README: all listed values are machine-learned estimates of what the stated method would give and should not be cited as calculations or measurements. Some random noise has been added.

ML-r2SCAN+rVV10 | Ca(111) on Ti-ended 211 MAX-type Ti2AlC(0001) with H at an areal density of 13.5 nm^-2 trapped beneath the film (remark: this method has passed no lab check, and failed one on pairs that react) | relaxed work of separation (impurity left on the energetically preferred surface) | 1.3 J/m2
Turning to the nearest-neighbour pair of the F interstitial and interstitial Nb in fluorite CaF2, the ML-HSE06 pair stabilization energy (energy saved by combining two neutral defects into a neutral complex) amounts to 6.43 eV.
At the ML-HSE06 level, the neutral-pair binding energy for the C_Cu substitutional defect as a nearest neighbour of an interstitial Cl atom in Cu2O is 1.3 eV.
With ML-HSE06, the pair binding strength (energy by which the neutral pair lies below its separate neutral constituents) for the Pt-on-Ge substitution paired with one Ni atom in an interstitial position at nearest-neighbour distance in SiGe is 1.7 eV.
For the Li(110)/anti-CdI2-type Ta2C(0001) interface with Cl at a dose of 6.5e14 cm^-2 (remark: not checked against measurements), ML-r2SCAN gives the relaxed work of separation (cost per unit area of detaching the film, with the impurity on the more favourable face) as 0.6 J/m2.
Property: relaxed work of separation (cost per unit area of detaching the film, with the impurity on the more favourable face); system: the Ag(111)/MoSi2(001) (molybdenum disilicide structure) interface with 9.8 atoms/nm² of P (remark: not checked against measurements); ML-r2SCAN value: about 0.7 J/m².
The ML-HSE06 prediction for the pair binding energy (neutral charge states, negative if unbound) of C substituting for B in the first coordination shell of C at a site normally held by As in zinc-blende BAs is 1.5 eV.
The short answer is that the ML-r2SCAN relaxed separation work for the CuZn(110)-on-TaN(001) (rock salt structure) interface carrying a sheet density of 1.0e15 Al atoms per cm² (remark: not checked against measurements) is about 1.9 J/m².
If ML-r2SCAN is used for an interstitial Ti atom at the buried interface of Lu (hcp)-covered Si(111) (remark: an idealized interface), the resulting interfacial dopant segregation energy is -2.48 eV.
For the nearest-neighbour configuration of a vacant O site and the Na_Ga substitutional defect in β-Ga2O3, we find the ML-HSE06 binding energy (energy released when two neutral defects form a neutral pair) to be 4.76 eV.
We report the ML-HSE06 binding energy (drop in energy from two distant neutral defects to one neutral pair) for an empty Mo lattice site in monolayer MoSe2 after capturing one Hf atom adsorbed on the sheet as about 6.6 eV.
The predicted pair binding energy for the W_i defect and As on the In sublattice on neighbouring sites in crystalline InGaZnO4, with Ga and Zn ordered in rows (remark: all defects neutral), using ML-HSE06, is 2.7 eV.
Using ML-r2SCAN, we find that the segregation energy (minimum dopant energy over interface sites minus its energy within the semiconductor) for S on a host lattice site at the interface of Si(001) with an overlayer of ScNi2Ga (remark: an idealized interface) is about -2.6 eV.
For reference, the ML-r2SCAN relaxed separation work for Pd(001) on wurtzite-type ZnO(10-10) with 13.1 atoms/nm² of B where the two meet (remark: not checked against measurements) is 1.87 J/m2.
